Estimates from a network trained on simulations for known or invented materials.

Task: estimate the ML-HSE06 hybrid DFT result for TlCu(SF4)2 in P-1.
Answer: predicted electronic band gap 3.0 eV